Machine-learning estimates, not calculations

4H-SiC, nearest-neighbour configuration of a single Ga atom replacing Si and one Fe atom in an interstitial position by estimated HSE06 → binding energy in the neutral charge state 2.63 eV